Surrogate-model predictions

Task: estimate the ML-predicted r²SCAN+rVV10 result for Ru4Si3(001) on top of LaCuO3(11-20).
Answer: work of separation per unit area 3.6 J/m^2

Task: estimate the ML-predicted r²SCAN+rVV10 result for RuAl(110) on KTaO3(110) (remark: this method failed a lab check: a work of adhesion's change between two substrates).
Answer: interface separation energy 1 J/m^2

Q: What does ML-predicted r²SCAN+rVV10 give for Imma BaPbO3(110) on R-3m LiRhO2(0001)?
A: The work of separation per unit area is 1.1 J/m^2.

Q: What does ML-predicted r²SCAN+rVV10 give for PrScO3(100) on top of Bi2S3(100)?
A: The work of separation per unit area is 0.8 J/m^2.

Task: estimate the ML-predicted r²SCAN+rVV10 result for CuAl(001) on top of Ba2NF(10-14) (remark: this method failed a lab check: work of separation).
Answer: work of separation per unit area 1.4 J/m^2

Q: What does ML-predicted r²SCAN+rVV10 give for TiGe2(010) on top of PdAs2(111)?
A: The work of separation per unit area is 2.1 J/m^2.

Q: What does ML-predicted r²SCAN+rVV10 give for YSb(100) on top of MgGeAs2(001) (remark: this method failed a lab check: work of separation)?
A: The work of separation per unit area is 1 J/m^2.

Q: What does ML-predicted r²SCAN+rVV10 give for PrB6(111) on top of TaN(10-11) (P-6m2)?
A: The work of separation per unit area is 3.1 J/m^2.

Q: What does ML-predicted r²SCAN+rVV10 give for Ag(111) on KCl(110) (remark: this method failed a lab check: a work of adhesion's change between two substrates)?
A: The interface separation energy is 0.4 J/m^2.

Q: What does ML-predicted r²SCAN+rVV10 give for Fm-3m YH2(111) on P63/mmc Ti3SiC2(0001)?
A: The work of separation per unit area is 2.3 J/m^2.

Task: estimate the ML-predicted r²SCAN+rVV10 result for TiSi2(001) (Fddd) on top of Cu2SnTe3(101).
Answer: work of separation per unit area 1.6 J/m^2

Task: estimate the ML-predicted r²SCAN+rVV10 result for YH2(110) on top of BaZrO3(110) (remark: this method failed a lab check: work of separation).
Answer: work of separation per unit area 1.4 J/m^2